Machine-learning estimates for materials that may not exist (not simulated directly).

We ran ML-r2SCAN with HSE06 band edges on the MoIr3/AlGaN2 (000-1) interface (remark: this method failed a lab check) and found that its Schottky barrier Φ_p is 2.09 eV.

When YPt3 on diamond(110) is calculated with ML-r2SCAN with HSE06 band edges (remark: this method failed a lab check), the Schottky barrier Φ_p is 1.18 eV.

We ran ML-r2SCAN with HSE06 band edges on the V3Si/H-terminated diamond (100) interface (remark: this method failed a lab check) and found that its Schottky barrier Φ_p is 0.52 eV.

We ran ML-r2SCAN with HSE06 band edges on ScAg on SiGe(110) (remark: this method failed a lab check) and found that its Schottky barrier Φ_p is 0.52 eV.

We ran ML-r2SCAN with HSE06 band edges on the Cr2AlC/F-terminated diamond (110) interface (remark: this method failed a lab check) and found that its Schottky barrier Φ_p is 4.26 eV.

We ran ML-r2SCAN with HSE06 band edges on the LaTe/Si (100) interface, with segregated W (remark: this method failed a lab check) and found that its Schottky barrier Φ_p is 0.75 eV.

We ran ML-r2SCAN with HSE06 band edges on the PdSb/GaN (10-10) interface (remark: this method failed a lab check) and found that its Schottky barrier Φ_p is 1.95 eV.

We ran ML-r2SCAN with HSE06 band edges on the Sc5Si3/Si (111) interface (remark: this method failed a lab check) and found that its Schottky barrier Φ_p is 0.88 eV.

When the YPd3/H-terminated diamond (100) interface is calculated with ML-r2SCAN with HSE06 band edges (remark: this method failed a lab check), the Schottky barrier Φ_p is 1.16 eV.

When CaGe on Ge(111) is calculated with ML-r2SCAN with HSE06 band edges (remark: this method failed a lab check), the Schottky barrier Φ_p is 0.04 eV.

When the PdTe2/AlAs (001) interface is calculated with ML-r2SCAN with HSE06 band edges (remark: this method failed a lab check), the Schottky barrier Φ_p is 0.99 eV.

We ran ML-r2SCAN with HSE06 band edges on the CaGe/InP (100) interface (remark: this method failed a lab check) and found that its Schottky barrier Φ_p is 1.29 eV.